Output of a DFT surrogate for known or invented materials (not calculations).

In₂Na₂Se₃S [#5] was studied in ML-r2SCAN+rVV10 shifted to the HSE06 gap, where its refractive index at 589 nm equals 2.38. EuRbBr₃ [#62] was studied in ML-r2SCAN+rVV10 shifted to the HSE06 gap, where its refractive index at 589 nm equals 1.71. BIT (Bi₄Ti₃O₁₂) [#220] was studied in ML-r2SCAN shifted to the HSE06 gap + SOC, where its refractive index at 589 nm equals 2.20. Sr₄Te₃S [#13] was studied in ML-r2SCAN+rVV10 shifted to the HSE06 gap, where its refractive index at 589 nm equals 2.45. NbSm₃O₇ [#62] was studied in ML-r2SCAN shifted to the HSE06 gap, where its refractive index at 589 nm equals 2.11. LiBiBr4 [Cmce] was studied in ML-r2SCAN shifted to the HSE06 gap + SOC, where its refractive index at 589 nm equals 2.47. ZnBa₃₅O₃₆ [#119] was studied in ML-r2SCAN shifted to the HSE06 gap + SOC, where its refractive index at 589 nm equals 2.01. Within ML-r2SCAN+rVV10 shifted to the HSE06 gap, Tl8Zn7Sn8PbCl40 [Pm] is found to have a refractive index at 589 nm of 2.08.